Within ML-r²SCAN, PdIr6CoMnMg (P4, tetragonal) is found to have a resistivity–mean free path product (ρλ) of 12.2 ×10⁻¹⁶ Ω m².
TiRb2Br5I (I4mm, tetragonal) was studied in ML-r²SCAN+rVV10 shifted to the HSE06 gap, where its static electronic birefringence equals 0.043.
Within ML-HSE, HoTl3S3 (R-3, rhombohedral) is found to have an average volume per atom of 29.4 Å3/atom.
Tl2Se2O5 (P21/c, monoclinic) was studied in ML-r²SCAN+rVV10, where its Poisson's ratio ν equals 0.294.
BeNbIr3La (P6/mmm, hexagonal) was studied in ML-r²SCAN, where its imaginary part of the dielectric constant due to interband transitions at 1.25 eV equals 30.9.
Interstitial H in Ag2GaAlS4 (I-4) (in the growth that favours it most) was studied in ML-r²SCAN with HSE06 band edges (remark: further charges may be stable), where its formation energy E_f of the defect with charge +1 for a Fermi level at the top of the valence band equals 0.22 eV.
The (100) surface of Zr6Ta2Zn2N11 (I4/mmm) was studied in ML-r²SCAN, where its mean in-plane tensile surface stress equals 2.22 N/m.
Within ML-r²SCAN, CaMg8Al4 (I4/mmm) is found to have an elastic stiffness C66 of 27.6 GPa.
Within ML-r²SCAN, BaOSn3 (P42/mmc, tetragonal) is found to have an imaginary part of the dielectric constant due to interband transitions at 0.75 eV of 29.0.
Within ML-r²SCAN, Ca2Pt4GaGe3 (P-4m2) is found to have an unscreened plasma energy (minimum over polarisation directions) of 2.90 eV.
Within ML-r²SCAN+rVV10, P4/mmm TiAlN2(110) [rock salt (100)] covered by R-3m LiPb(01-12), coincidence cell 4 is found to have a contact potential difference V_CPD of 1.35 eV.
KCoSe2O8 (P-1, triclinic) was studied in ML-r²SCAN+U, where its Weiss temperature θW equals -27 K.